Surrogate-model predictions for known or invented materials

With ML-DFT-r2SCAN, we obtain for AgSrInF6 in P42nm a Debye temp. of 207 K.
With ML-r2SCAN+rVV10, we obtain for Cs₈Tc₄Ge₃I₂Br₁₉ in P4/mmm a valence-band hole effective mass within the ab plane of 1.8 m_0.
With ML-DFT-r2SCAN, we obtain for the Ba-Rh-Sn compound Ba₃Rh₄Sn₄ in Immm an interband part of Im ε(ω) at a photon energy of 1.5 eV of 20.
Calculations on In₂CoSiAg in P2₁/m with ML-DFT-r2SCAN yield an elastic modulus c11 of 135 GPa.
Calculations on the Pd-In compound PdIn₃ in Cmcm with ML-DFT-r2SCAN yield a negative of the ratio of the real to the imaginary part of the permittivity at 633 nm of 0.8.
Calculations on the Pd-Cu-Zn compound Pd₄CuZn₁₅ in P4/mmm with ML-DFT-r2SCAN yield an average interband dielectric loss factor ε″ over the 800–2500 nm band of 17.
Calculations on the Ti-Pt-Ag-Ga compound Ti₂Pt₃AgGa₄ in P4̄m2 with ML-DFT-r2SCAN yield an interband part of Im ε(ω) at a photon energy of 5 eV of 9.
Calculations on the Tc-Ni compound TcNi₂ in I4₁/amd with ML-DFT-r2SCAN yield an atomization energy per atom of 5.1 eV/atom.
With ML-DFT-r2SCAN, we obtain for IrTe₃ (iridium telluride) in P4/nmm a product of resistivity and electron mean free path along the most favourable axis of 13 ×10⁻¹⁶ Ω m².
Calculations on C₁₀F₄Fe₂O₇S in P1̄ with ML-r2SCAN+rVV10 shifted to the HSE06 gap yield a Δn at 589 nm of 0.18.
With ML-DFT-r2SCAN, we obtain for the Ca-Pd-Ir compound CaPd₂Ir₁₀ in Fmmm a minimum plasma frequency of 3.3 eV.
With ML-r2SCAN+rVV10, we obtain for YIn₃S₆ (yttrium indium sulfide) in Pmmm a crystallographic density Dx of 4.7 g cm⁻³.
Calculations on YCoO₄ (yttrium cobalt oxide) in I4₁/amd (temperature: 300 K) with ML-r2SCAN+U yield a κ_lat (grain size 100 nm) of 6 W/m·K.
With ML-r2SCAN+rVV10, we obtain for La₂RhSi (lanthanum rhodium silicide) in R3m a width of the hyperbolic frequency range of 0.00 eV.
With ML-r2SCAN with spin–orbit coupling, we obtain for KBiSe₂ (potassium bismuth selenide) in R3̄m a conduction-electron spin splitting of 0 meV.
Calculations on the La-Y-Zn-Bi compound La₂Y₅Zn₄Bi₁₂ in P4/m with ML-r2SCAN+rVV10 yield a real permittivity ε′ at 633 nm of 7.
Calculations on YAlCuNiO5 in P-1 with ML-r2SCAN+U yield a largest local moment of 1.6 Bohr magnetons.
Calculations on K₄BaAlNi₃F₂₁ in P1̄ with ML-r2SCAN shifted to the HSE06 gap yield a static index of refraction (electronic only) of 1.6.
Calculations on the (010) surface of Fr₄Zn₃F₁₀ (francium zinc fluoride) in Cmce with ML-DFT-r2SCAN yield an isotropic surface stress f (tensile positive) of 0.3 N/m.
With ML-DFT-r2SCAN, we obtain for the Nb-Ir-Zn-Al compound NbIrZnAl in F4̄3m an inverse volume compressibility of 195 GPa.
With ML-DFT-r2SCAN, we obtain for the Zr-Pd-In compound Zr₄PdIn in P4/mmm an electronic density of states at the Fermi level N(EF) of 0.7 per eV per atom.
With ML-DFT-r2SCAN, we obtain for the K-Cd-Sn compound K₂CdSn in Cmcm a cv at 298 K of 0.32 kJ/(kg K).
Calculations on Pd₅Au₂Te (palladium gold telluride) in I4/mmm with ML-DFT-r2SCAN yield a negative of the ratio of the real to the imaginary part of the permittivity at 633 nm of 0.4.
With ML-DFT-r2SCAN, we obtain for LaRh3As2 in C2/m an unscreened plasma energy of the conduction electrons of 2.0 eV.